Surrogate-model predictions

At the ML-estimated HSE06 level, Ag replacing a Ge atom paired with Bi on the Si site in SiGe, ordered as zinc blende (the real alloy is random) shows a binding energy, neutral complex from neutral partners of 1.48 eV. According to ML-estimated HSE06, Y substituting for Zn beside Ta replacing a Zn atom in zinc-blende ZnS has a complex binding energy for total charge 0 of 0.68 eV. According to ML-estimated HSE06, the La_Hf-Sc_Si complex in hafnon, HfSiO4 (remark: shallow levels aren't counted) has a ε(-1/-2) measured down from the conduction band edge of 5.98 eV. At the ML-HSE06 level, the nearest-neighbour pair of one Cl atom in place of a host S atom and I on the S sublattice in bulk 2H-WS2 (remark: shallow levels aren't counted) shows a ε(+2/+1) above the valence band maximum of 0.74 eV. At the ML-predicted HSE06 level, a complex of substitutional Al on the Cd sublattice and the Cd vacancy in zinc-blende CdTe (remark: shallow levels aren't counted) shows a +1/-1 level, VBM-referenced of 0.33 eV. According to ML-predicted HSE06, Zr substituting for Si in the first coordination shell of Re occupying one Si site in alpha-quartz SiO2 in P3221 (remark: shallow levels aren't counted) has a transition level above valence band (+2/+1) of 1.75 eV. At the estimated HSE06 level, the F interstitial in the first coordination shell of Re substituting for Ge in germanium shows a binding energy (positive if they attract) (Re_Ge(+1) + F_i(-1) → Re_Ge–F_i(0)) of 0.7 eV. At the ML-HSE06 level, Be occupying one Si site adjacent to substitutional O on the Si site in 3C-SiC in F-43m shows a neutral complex dissociation energy of 2.82 eV.